These calculated values have been blurred a little, so none is exact.

For S on C's site next to interstitial C in 4H-SiC (P63mc) (remark: S_C–C_i(0) has rearranged away from the named sites), the approximate HSE Eb for neutral pair from neutral constituents (positive = bound) is 2.4 eV.
Our approximate HSE estimate of the Eb for neutral pair from neutral constituents (positive = bound) for the C(O)-Ga(Si) associate in alpha-quartz silicon(IV) oxide (P3₂21) (remark: C_O–Ga_Si can rearrange into a lower defect) is 2.97 eV.
Modelling the N(O)-Ti(Hf) associate in ordered Hf₀.₅Zr₀.₅O₂ (Pc, ordered alloy structure) with approximate HSE, one finds that the Eb for neutral pair from neutral constituents (positive = bound) is 0.05 eV.
Checked the approximate HSE Eb for neutral pair from neutral constituents (positive = bound) for Mg on Hf's site next to Y on Hf's site in HfZrO4 (Pc, an ordered alloy) (remark: Mg_Hf–Y_Hf can rearrange into a lower defect; the host may rearrange around Mg_Hf(0)) and got about 1.70 eV.
For the Be(Al)-Be(Al) associate in zinc-blende aluminium arsenide (F4̄3m), we find the approximate HSE Eb for neutral pair from neutral constituents (positive = bound) to be about 0.5 eV.
The Eb for neutral pair from neutral constituents (positive = bound) obtained with approximate HSE for the Cl(S)-Hᵢ associate in 2H-moly disulfide is about 0.60 eV.
